A machine-learned model estimated all of the following values to approximate the stated functional; they are not calculations or measurements. Some random noise has been added.

When the Sn (100)/PtSi (210) interface after the addition of C at a coverage of 1/4 ML (remark: this method has passed no lab check, and failed one on pairs that react) is treated with ML-estimated r2SCAN+rVV10, the relaxed separation energy per unit area is about 1.8 J m⁻².
For the impurity-modified work of separation of an overlayer of RuAl (110) on β-silicon nitride-structured Si3N4 (10-10) with N at 3.6 atoms per nm² at the buried interface (remark: not checked against measurements), ML-estimated r2SCAN meta-GGA yields 2.1 J m⁻².
At the ML-estimated r2SCAN meta-GGA level, the relaxed work of adhesion for an interface holding 6.4 C atoms per square nanometre between Sn (100) and NbC (001) (remark: not checked against measurements) is 0.76 J m⁻².
Density functional theory with ML-estimated r2SCAN+rVV10 puts the relaxed work of separation (cost per unit area of detaching the film, with the impurity on the more favourable face) for CuPd (110) on YF3 (001) with Mg at a coverage of 0.43 ML between them (remark: this method failed a lab check: a work of adhesion's change between two substrates) at about 1.4 J m⁻².
For the Ru (0001)/Pd-terminated PdCoO2 (0001) interface after the addition of 4.2 atoms/nm² of C (remark: this method has passed no lab check, and failed one on pairs that react), the ML-estimated r2SCAN+rVV10 interfacial work of separation (both surfaces relaxed, impurity retained by the one that binds it more strongly) is 4.88 J m⁻².
Estimated relaxed work of separation (impurity left on the energetically preferred surface) for the CoAl (110)/C54-structured TiSi2 (001) junction incorporating 3.8e14 C atoms per square centimetre (remark: this method has passed no lab check, and failed one on pairs that react) (ML-estimated r2SCAN+rVV10): about 3.1 J m⁻².
With exchange and correlation described by ML-estimated r2SCAN+rVV10, the relaxed work of separation (impurity left on the energetically preferred surface) for Au (001) deposited over 11.9 atoms of B per square nanometre on rutile-structured GeO2 (100) (remark: this method failed a lab check: a work of adhesion's change between two substrates) is 1.3 J m⁻².
Here the relaxed separation energy per unit area for Ag (001)/Ti2N (101) with N at a dose of 4.1e14 cm^-2 between film and substrate (remark: this method has passed no lab check, and failed one on pairs that react) is given by ML-estimated r2SCAN+rVV10 as about 2.3 J m⁻².
